HoWO4Cl (space group P21/c); ML-DFT-r2SCAN; high-frequency dielectric constant 3.54
LaFeSi2Ir (space group F-43m); ML-r²SCAN+rVV10; compression modulus 121 GPa
Rb4AgO4N (space group I4/mmm); ML-r²SCAN+rVV10; formation energy from the elements -0.99 eV atom⁻¹
Ni5Be4Zn (space group R-3m); ML-DFT-r2SCAN; compression modulus 194 GPa
LaAlxLu1−xO3 (x = 0.75)/Ba0.5Pb0.5Zr0.5Ge0.5O3 heterostructure grown on BaTi0.5Ge0.5O3(001); an ML model of a dielectric-dependent hybrid with spin–orbit coupling (remark: this method failed a lab check); electron barrier from LaAl0.75Lu0.25O3 into Ba0.5Pb0.5Zr0.5Ge0.5O3 -1.40 eV
Ba3Al2O6 (space group I4/mmm), Al vacancy; ML-DFT-HSE06 (remark: further charges may be stable); (+/0) thermodynamic transition level above the valence band edge 0.45 eV
Li3BiTe3 (space group R-3); ML-r²SCAN+rVV10; electron band mass 0.60 m_0
ScMo2Mn9 (space group C2), (10-1)-oriented surface; ML-RPBE; C adsorption energy (RPBE) 0.81 eV
NaSm(SeO4)2 (space group I-4); ML-DFT-HSE06 (remark: 4f levels left out); predicted band-gap energy 5.59 eV
amorphous Al46Y34Se15Ti5 oxide; an ML model of a learned potential; mass density (ρ) 4.03 g/cm³
Y3Co13B2 (space group P6/mmm); ML-DFT-r2SCAN; free-carrier plasma frequency 2.94 eV
Zr3Pt4Sb4 (space group P-43m); ML-revTPSS; formation energy from the elements -0.95 eV atom⁻¹
Sc3PdAgAl2Ge2 (space group P-42m); ML-DFT-r2SCAN; bulk resistivity at room temperature 47 μΩ-cm
Ca14Ni29Pd29 (space group Pm-3m); ML-DFT-r2SCAN; compression modulus 121 GPa
InxAl1−xP (x = 0.3125)/GaAs1−xPx (x = 0.875) heterostructure grown on GaP(001); ML-HSE06 with spin–orbit coupling (remark: this method failed a lab check); electron barrier from In0.3125Al0.6875P into GaAs0.125P0.875 0.48 eV
Ga3InO6 (space group Cmmm), neutral indium vacancy (V_In), In-rich chemical potentials; ML-DFT-r2SCAN; E_form 9.13 eV
Sb2Te3 (space group P21/c), tellurium antisite on the antimony site (Te_Sb); ML-DFT-HSE06 (remark: further charges may be stable); (+/0) thermodynamic transition level above the valence band edge 0.48 eV
InAs/In0.25Ga0.75As0.5Sb0.5 on GaAs(110); ML-HSE06 with spin–orbit coupling (remark: this method failed a lab check); hole barrier from InAs into In0.25Ga0.75As0.5Sb0.5 -0.35 eV
BaIr2C (space group P4/mmm), (001)-oriented surface; ML-DFT-r2SCAN; workfunction 1.51 eV
AlP1−xSbx (x = 0.5)/AlSb heterostructure grown on InAs(110); ML-HSE06 with spin–orbit coupling (remark: this method failed a lab check); hole barrier from AlP0.5Sb0.5 into AlSb -0.30 eV
NbSe2/PtS2 monolayer; ML-r²SCAN+rVV10; unrelaxed separation energy per unit area 0.31 J/m^2
LaLuO3 (111) deposited on Sb2Te2Se (0001); ML-r²SCAN+rVV10 (remark: this method failed a lab check); work of separation 0.42 J/m^2
RbCdAs (space group P-1), (11-2) surface; ML-DFT-r2SCAN; surface energy σ 0.31 J/m^2
FAu2Al2 (space group I4/mmm), (114)-oriented surface; ML-DFT-r2SCAN; workfunction 4.56 eV
ZnHRh6 (space group P4/mmm); ML-DFT-r2SCAN; free-carrier plasma frequency 5.96 eV
Fr3MoF6 (space group Fm-3m); ML-r²SCAN+U; hole mass 29.3 m_0
La2Ni2I (space group C2), (20-1)-oriented surface; ML-RPBE; O adsorption energy (RPBE) -2.16 eV
β-Al0.5In0.25Ga1.25O3/β-Al0.5Ga1.5O3 on β-Al0.5In0.5GaO3(−201); an ML model of a dielectric-dependent hybrid with spin–orbit coupling (remark: this method failed a lab check); electron barrier from β-Al0.5In0.25Ga1.25O3 into β-Al0.5Ga1.5O3 0.00 eV
MoSi2 (110)/phosphorene monolayer; ML-r²SCAN+rVV10; unrelaxed separation energy per unit area 1.70 J/m^2
Sn5TiO4(BO3)2 (space group Pmc21); ML-DFT-r2SCAN; predicted band-gap energy 1.49 eV
Ca3Cu2Co2P4 (space group P-3m1), (10-11)-oriented surface; ML-DFT-r2SCAN; workfunction 3.63 eV
Nb6Cr5Ru3Pt28Rh2 (space group F-43m); ML-DFT-r2SCAN; free-carrier plasma frequency 2.45 eV